Values estimated by a neural network for real and hypothetical materials

amorphous As0.37Se0.15S0.48 / ML-r²SCAN+rVV10 (remark: a learned potential made the glass) / modulus of elasticity in tension 14.1 GPa
Ge4MnRu3 (201) (P4/mmm) / ML-r²SCAN / surface energy γ 1.19 J m⁻²